This document contains no calculations or measurements, only machine-learned estimates of what each named method would give. Some random noise has been added.

If ML-predicted HSE06 is used for Br on O's site next to Se on O's site in MgO (Fm-3m), the resulting E_b for neutral defects (energy released on pairing) is 0.21 eV.
In the ML-predicted r²SCAN+rVV10 description of the Cd (0001)/BaWO4 (001) interface with O at a dose of 2.4e14 cm^-2 (remark: this method failed a lab check: a work of adhesion's change between two substrates), the work of separation (relaxed, with the impurity staying on whichever surface gives the lower energy) is 0.6 J/m^2.
We report the ML-predicted HSE06 binding energy (energy released on pairing) for neutral defects for a Cr–Sr defect pair (Cr_Ge–Sr_Ge) in diamond-cubic germanium (Fd-3m, no. 227) as about 1.43 eV.
The ML-predicted HSE06 prediction for the cumulative binding energy of the BiS3V complex in elemental silicon-I (remark: all defects neutral) is about 10.15 eV.
Density functional theory with ML-predicted HSE06 puts the pair binding energy for neutral pair from neutral constituents (> 0 is attractive) for a Fe dopant on a Ti site next to an As dopant on a Ti site (Fe_Ti–As_Ti) in anatase titania (I4₁/amd, #141) at 3.28 eV.
